According to ML-DFT-r2SCAN, crystalline TiC in contact with a-HfSiO4 (remark: a learned potential made the glass; this method failed a lab check) has an eWF of 5.04 eV.
At the ML-DFT-r2SCAN level, a neutral Ti vacancy defect in orthorhombic Br2Se4Ti (Cmmm) (titanium-rich environment) shows an energy of formation of 6.53 eV.
According to ML-r2SCAN+D3, Sb30S46As24 glass (remark: a learned potential made the glass) has a ΔE_form of -0.11 eV atom⁻¹.
According to ML-DFT-r2SCAN, the (10-1) monoclinic RuTi2Zr surface (C2/m) has an E_vac − EF of 3.50 eV.